A fitted model's guesses for real and hypothetical materials (not first-principles results).

Na3Li3Sb2 (P-3m1, trigonal) by ML-r2SCAN meta-GGA → average lattice thermal conductivity κL at 300 K without isotope scattering (Boltzmann transport equation, r2SCAN) 1.66 W/(m K)
Al6Si4Ge3Sb3Te6 (P21/c, monoclinic), at 300 K by ML-r²SCAN+rVV10 → isotopically pure lattice thermal conductivity 8.8 W/(m K)
Cu2ZnGeSe2S2 (Fmm2), at 300 K by ML-r2SCAN meta-GGA → isotopically pure lattice thermal conductivity 7.1 W/(m K)
InAl2N3 (Cmc21, orthorhombic), at 300 K by ML-r2SCAN meta-GGA → isotopically pure lattice thermal conductivity 62 W/(m K)
MnInAlSe4 (I-4, tetragonal), at 300 K by ML-r²SCAN+rVV10 → isotopically pure lattice thermal conductivity 5.2 W/(m K)
Mg2Be3Zn10S15 (P-1, triclinic), at 300 K by ML-r²SCAN+rVV10 → isotopically pure lattice thermal conductivity 12.2 W/(m K)
Na2CuSbS3 (P21/c, monoclinic) by ML-r2SCAN meta-GGA → average lattice thermal conductivity κL at 300 K without isotope scattering (Boltzmann transport equation, r2SCAN) 0.89 W/(m K)
Ca2SnS4 (Cm, monoclinic) by ML-r²SCAN+rVV10 → average lattice thermal conductivity κL at 300 K without isotope scattering (Boltzmann transport equation, r2SCAN) 2.64 W/(m K)
CsRbTiF6 (P312, trigonal), at 300 K by ML-r2SCAN meta-GGA → isotopically pure lattice thermal conductivity 0.63 W/(m K)
KTlIn2Se4 (I422, tetragonal), temperature: 300 by ML-r²SCAN+rVV10 → average lattice thermal conductivity κL at 300 K without isotope scattering (Boltzmann transport equation, r2SCAN) 0.73 W/(m K)
K6AgAuS8 (P1), temperature: 300 by ML-r2SCAN meta-GGA → average lattice thermal conductivity κL at 300 K without isotope scattering (Boltzmann transport equation, r2SCAN) 0.52 W/(m K)
Ra5Sb6Xe6F28 (Pmn21), at 300 K by ML-r²SCAN+rVV10 → isotopically pure lattice thermal conductivity 0.48 W/(m K)
BaPdS (Cc, monoclinic), temperature: 300 by ML-r2SCAN meta-GGA → average lattice thermal conductivity κL at 300 K without isotope scattering (Boltzmann transport equation, r2SCAN) 1.39 W/(m K)
K2MgSiS4 (C2/c, monoclinic), temperature: 300 by ML-r2SCAN meta-GGA → average lattice thermal conductivity κL at 300 K without isotope scattering (Boltzmann transport equation, r2SCAN) 0.61 W/(m K)
Cu2MgGeSe2S2 (Pmn21, orthorhombic), temperature: 300 by ML-r2SCAN meta-GGA → average lattice thermal conductivity κL at 300 K without isotope scattering (Boltzmann transport equation, r2SCAN) 4.3 W/(m K)
half-Heusler HoNiBi, temperature: 300 by ML-r2SCAN meta-GGA → average lattice thermal conductivity κL at 300 K without isotope scattering (Boltzmann transport equation, r2SCAN) 10.7 W/(m K)